Cs2WSeCl5 (I4mm) by ML-r2SCAN+U+rVV10 => formation energy per atom -1.55 eV atom⁻¹
La5HfP3Pd4 (Pmma) by ML-r2SCAN => Drude plasma frequency 2.18 eV
Sr2GeSe2S2 (010) (Ama2), from the bulk band edges by ML-HSE06 => VBM depth below vacuum 4.91 eV
Ru2RhO6 (Pnnm) by ML-r2SCAN => shear modulus 107 GPa
Nb2V2CrMoSe12 (P-1) by ML-r2SCAN+rVV10 => estimated energy band gap 0.00 eV
V6Ru2P (P-62m) by ML-r2SCAN => shear modulus 93 GPa
Pt8Tc (I4/mmm) by ML-r2SCAN => incompressibility 272 GPa
amorphous tungsten-silicon-tellurium-selenium (6 at.% W, 9 at.% Si, 72 at.% Te and 13 at.% Se) by ML-r2SCAN with HSE06's shift (remark: a learned potential made the glass; this method failed a lab check) => estimated Tauc gap 0.73 eV
FrAgAl4Sb2Te4 (P1) by ML-r2SCAN+D4 => shear modulus 17.5 GPa
MgCa4 (110) (C2/m) by ML-r2SCAN => work function φ 2.87 eV
Tc3GaAl2Ti2 (P-1) by ML-r2SCAN => Drude plasma frequency 2.18 eV
Sr3Ge2O7 (I4/mmm), Ge vacancy defect by ML-r2SCAN with HSE06 band edges (remark: further charges may be stable) => transition level ε(+/0) measured from the VBM 1.01 eV
Al2Te4O23P4 (P-1) by ML-r2SCAN+U and HSE06 => static relative permittivity 10.1
Mg4NaAs3 (P4/mmm) by ML-r2SCAN+rVV10 => effective mass of electrons 0.32 m_0
SnZr3N (010) (Cmcm) by ML-r2SCAN => Ead of O using r²SCAN -3.06 eV
Cu3SbSe3 (Pnma), Te-on-Sb substitution by ML-HSE06 (remark: further charges may be stable) => transition level ε(0/−) measured from the VBM 0.65 eV
SnNb14Ta (P4/mmm) by ML-r2SCAN => Drude plasma frequency 5.32 eV
Ta21O8 (I4/m), tantalum–oxygen anti-site defect pair, charge: 0 by ML-r2SCAN => formation energy of a close antisite pair 3.99 eV
ordered K2Te0.5Se0.5 (P4/mmm) by ML-r2SCAN+rVV10, quasi-harmonic to first order => direction-averaged linear expansion coefficient αL(300 K) computed with the r2SCAN functional 24.7 10⁻⁶/K
NbMg3O5 (1-11) (P-1), from the bulk band edges by ML-r2SCAN => VBM depth below vacuum 3.04 eV
neodymium oxyselenide (Nd2O2Se) (P6_3/mmc), at a temperature of 300 K by ML-r2SCAN => lattice thermal conductivity without isotope scattering 13.3 W m-1 K-1
amorphous As6Zn7In7S80 by ML-r2SCAN+rVV10 (remark: a learned potential made the glass) => dens. 2.73 g/cm^3
amorphous (Te0.41Ti0.34Hf0.25)O2 by ML-r2SCAN+rVV10 (remark: a learned potential made the glass) => formation energy per atom -2.49 eV atom⁻¹
KH7C5N10 (P21/c) by ML-HSE06 => estimated energy band gap 4.79 eV